tetragonal MnF₂ (100) on top of tetragonal CaMoO₄ (101) was studied in ML-r2SCAN+rVV10 with HSE06 band edges, where its valence offset (film less substrate) equals 1.09 eV. Within ML-r2SCAN+rVV10 with HSE06 band edges, Ia-3 Lu2O3(100) on C2/c LuNbO4(110) is found to have a valence offset (film less substrate) of 0.31 eV.